Learned estimates of DFT results (not calculations):

Zr4Pd5Sb5 (I-4); ML-r2SCAN; glass limit of κ<sub>lat</sub> 0.664 W/mK
As2 Bi1 Pd2 Rh3 Zn4 (Cc); ML-r2SCAN (remark: probably metallic, and in good metals electrons carry most of the heat); glass limit of κ<sub>lat</sub> 0.715 W/mK
Ba2 Cu1 Ir1 P2 (P-6m2); ML-r2SCAN (remark: probably metallic, and in good metals electrons carry most of the heat); glass limit of κ<sub>lat</sub> 0.605 W/mK
C<sub>20</sub>H<sub>8</sub>F<sub>12</sub>N<sub>2</sub>S<sub>8</sub>As<sub>2</sub> (P-1); ML-r2SCAN+rVV10; glass limit of κ<sub>lat</sub> 0.671 W/mK
Fe2 Mo1 O9 Ti1 W1 (P1); ML-r2SCAN+U; glass limit of κ<sub>lat</sub> 1.55 W/mK
F6 Ga1 K1 Rb2 (Fm-3m); ML-r2SCAN; glass limit of κ<sub>lat</sub> 0.729 W/mK
Pd2 Sr2 Y1 (Cmc2<sub>1</sub>); ML-r2SCAN+rVV10 (remark: probably metallic, and in good metals electrons carry most of the heat); glass limit of κ<sub>lat</sub> 0.384 W/mK
Ba3Au3P2 (Cmcm); ML-r2SCAN (remark: probably metallic, and in good metals electrons carry most of the heat); glass limit of κ<sub>lat</sub> 0.394 W/mK
Lu2 Mo4 O15 (P2<sub>1</sub>/c); ML-r2SCAN; glass limit of κ<sub>lat</sub> 0.84 W/mK
Y6SnN2S3 (C2/m); ML-r2SCAN+rVV10 (remark: probably metallic, and in good metals electrons carry most of the heat); glass limit of κ<sub>lat</sub> 0.96 W/mK
Bi1 Mg2 Rh1 (P4/mmm); ML-r2SCAN (remark: probably metallic, and in good metals electrons carry most of the heat); glass limit of κ<sub>lat</sub> 0.485 W/mK
ZrH<sub>5</sub>C<sub>7</sub>O<sub>7</sub>F<sub>3</sub> (Cmm2); ML-r2SCAN+rVV10; glass limit of κ<sub>lat</sub> 0.99 W/mK
Pd7 Ti1 (I4/mmm); ML-r2SCAN (remark: probably metallic, and in good metals electrons carry most of the heat); glass limit of κ<sub>lat</sub> 0.92 W/mK
Cu1 Ga4 Ge1 Ni2 Pd1 (R-3m); ML-r2SCAN (remark: probably metallic, and in good metals electrons carry most of the heat); glass limit of κ<sub>lat</sub> 0.810 W/mK
Ba2TaTcSe6 (Fm-3m); ML-r2SCAN (remark: probably metallic, and in good metals electrons carry most of the heat); glass limit of κ<sub>lat</sub> 0.550 W/mK
Ta2CoAl (F-43m); ML-r2SCAN (remark: probably metallic, and in good metals electrons carry most of the heat); glass limit of κ<sub>lat</sub> 0.92 W/mK
B1 C2 Ca1 Mn2 Ni1 (C2/c); ML-r2SCAN (remark: probably metallic, and in good metals electrons carry most of the heat); glass limit of κ<sub>lat</sub> 1.57 W/mK
ordered Mg<sub>1.5</sub>Cd<sub>0.5</sub>Al<sub>1.5</sub>In<sub>0.5</sub>Ru (I4/mmm); ML-r2SCAN (remark: probably metallic, and in good metals electrons carry most of the heat); glass limit of κ<sub>lat</sub> 0.96 W/mK
Al8 Fe6 Pt5 Yb1 (R-3m); ML-r2SCAN (remark: probably metallic, and in good metals electrons carry most of the heat); glass limit of κ<sub>lat</sub> 0.94 W/mK
Mg5 Mo5 Rh4 Sc1 Zn1 (Amm2); ML-r2SCAN (remark: probably metallic, and in good metals electrons carry most of the heat); glass limit of κ<sub>lat</sub> 0.98 W/mK
Ti8MnCo12Ni3 (Cmmm); ML-r2SCAN (remark: probably metallic, and in good metals electrons carry most of the heat); glass limit of κ<sub>lat</sub> 1.43 W/mK
ScMn2Si4 (I4/mmm); ML-r2SCAN (remark: probably metallic, and in good metals electrons carry most of the heat); glass limit of κ<sub>lat</sub> 1.58 W/mK
Be1 Mg1 Se2 (P-43m); ML-r2SCAN; glass limit of κ<sub>lat</sub> 0.777 W/mK
B2 O6 Sn2 Sr1 (C2/m); ML-r2SCAN+U+rVV10; glass limit of κ<sub>lat</sub> 0.733 W/mK
Ga1 P1 S1 Zn1 (Pmn2<sub>1</sub>); ML-r2SCAN; glass limit of κ<sub>lat</sub> 0.95 W/mK
La2 Te1 (P-3m1); ML-r2SCAN+rVV10 (remark: probably metallic, and in good metals electrons carry most of the heat); glass limit of κ<sub>lat</sub> 0.371 W/mK
Cs2 Cu4 Gd4 S9 (C2/m); ML-r2SCAN; glass limit of κ<sub>lat</sub> 0.644 W/mK
Ca4Au4Se5S5 (R3m); ML-r2SCAN+rVV10; glass limit of κ<sub>lat</sub> 0.390 W/mK
Cu2 In1 Rh2 Sc1 Te8 (C2/m); ML-r2SCAN (remark: probably metallic, and in good metals electrons carry most of the heat); glass limit of κ<sub>lat</sub> 0.449 W/mK
Ag1 C1 N1 S1 (Pnnm); ML-r2SCAN+rVV10; glass limit of κ<sub>lat</sub> 0.447 W/mK
As2 Co1 O21 Sb6 (P2<sub>1</sub>/c); ML-r2SCAN+U; glass limit of κ<sub>lat</sub> 1.64 W/mK
La3 Ni2 Pt1 Sn3 (P-62m); ML-r2SCAN (remark: probably metallic, and in good metals electrons carry most of the heat); glass limit of κ<sub>lat</sub> 0.603 W/mK